ML-DFT-r2SCAN predicts that Gd12BiTa3O28 (space group C2/m) has a bulk modulus of 152 GPa. ML-r2SCAN with HSE06 band edges gives CdTe(001) contacted by TaPd3 (remark: this method failed a lab check) an electron barrier of 0.52 eV. ML-r2SCAN+rVV10 gives Fm-3m KCl(110) on R-3m KHoS2(10-14) (remark: this method failed a lab check) a work of separation of 0.41 J/m². ML-r2SCAN+rVV10 gives the Pb(111)/MoC(10−11) interface (remark: this method failed a lab check) a work of separation of 1.82 J/m². ML-DFT-HSE06 predicts that CsK2AgCl4 (space group Cmcm) has an estimated band gap of 4.77 eV. an ML model of a learned potential gives amorphous Sc50Si36La14 oxide a density of 3.76 g/cm³. ML-DFT-r2SCAN predicts that MnZn2Ge (space group P4/mmm, tetragonal) has a plasma energy in r2SCAN of 5.39 eV. ML-DFT-r2SCAN predicts that amorphous Al2O3 with a La metal gate, interfacial oxygen 4.5 nm⁻² (remark: a learned potential made the glass; this method failed a lab check) has an effective work function of 3.28 eV. ML-r2SCAN+rVV10 with HSE06 band edges predicts that monolayer antimonene on CoSi2(110) (remark: this method failed a lab check) has an electron barrier of 0.84 eV. ML-r2SCAN+rVV10 predicts that the (100) surface of NaAg3TiSe4 (space group P-43m, cubic) has an ionization energy of 4.31 eV. ML-DFT-r2SCAN predicts that Y3PdAu2In3 (space group P4/nmm, tetragonal) has a bulk modulus of 91 GPa. ML-DFT-r2SCAN predicts that Sc2InC (space group P63/mmc) has a phonon-limited resistivity at 300 K of 23.4 μΩ cm. ML-r2SCAN+rVV10 gives HfPdMnIn (space group P3m1, trigonal) a formation energy of -0.39 eV/atom. ML-r2SCAN+rVV10 with HSE06 band edges gives the TlCl(100)/KHoS2(0001) heterojunction (remark: 4f levels left out) a valence offset (film less substrate) of -0.21 eV. ML-DFT-r2SCAN predicts that glassy W0.48Al0.26Ta0.26O1.897N0.389 (remark: a learned potential made the glass) has a static dielectric constant of 12.5. ML-DFT-r2SCAN gives amorphous Al2O3 with a crystalline YRu metal gate, interfacial oxygen 4.5 nm⁻² (remark: a learned potential made the glass) a unrelaxed work of separation of 3.19 J/m². ML-DFT-r2SCAN predicts that C18H18N2O8 (space group P-1) (remark: without LO-TO splitting) has a highest zone-center phonon frequency of 3287 cm-1. ML-DFT-r2SCAN gives MnSi4Ru (space group C2, monoclinic) a mean linear thermal expansion at 300 K of 8.0 ppm/K. ML-r2SCAN with hybrid band edges gives amorphous Hf0.9Si0.1O1.45N0.36 on GaN (remark: a learned potential made the glass; this method failed a lab check) an electron barrier of 1.54 eV. ML-r2SCAN+rVV10 gives the (190) surface of Zn3AsTe2 (space group Cmc2_1, orthorhombic) a surface energy of 0.41 J/m2. ML-r2SCAN+U+rVV10 gives GaSiF7 (space group Imma, orthorhombic) a formation energy of -3.16 eV/atom. ML-DFT-r2SCAN predicts that the (21-31) surface of Ac2Te3 (space group R-3c, rhombohedral) has an ionization energy of 5.05 eV. ML-r2SCAN+rVV10 with HSE06 band edges predicts that Pa-3 CuS2(100) on Fm-3m ThO2(111) (remark: this method failed a lab check) has an electron barrier of 4.27 eV. ML-r2SCAN+rVV10 predicts that monolayer WS2 on Ru(10-10) has a unrelaxed work of separation of 1.57 J/m².